Estimates, from a fitted model

# ML-estimated second-order elastic constant C13 [GPa]; ML-estimated volume per atom [Å³]; ML-estimated enthalpy of formation ΔH_f [eV/atom]; ML-estimated melting temperature [K]; ML-estimated rigidity [GPa]
Zr$_{0.01}$Cs$_{0.99}$LaS$_{2}$ is 23.8 32 -2.14 1781 21
NbN2 is 167 9.6 -0.73 2021 200
SIr2 is 173 15.5 -0.11 1857 80
Rb$_{2}$GeBi$_{2}$O$_{6}$ is 21.9 18.3 -1.64 1100 21
KAs$_{3}$ (#140) is 9.6 30 -0.26 740 9
SnCuTe$_{2}$ is 31.4 28 -0.21 801 16
Si$_{3}$Al$_{4}$ is 43.1 19.1 -0.04 1017 44
Ti3Ge is 69 16.3 -0.48 1851 62
Ti3Fe2O8 is 120 11.1 -2.74 1708 61
Fe$_{3}$Sr$_{3}$BrO$_{8}$ is 78 13.8 -2.33 1693 48
RbC3 is 9.4 21 0.12 1036 10
CaLaKF$_{2.4}$Cl$_{3.6}$ is 25.4 22 -3.28 1092 19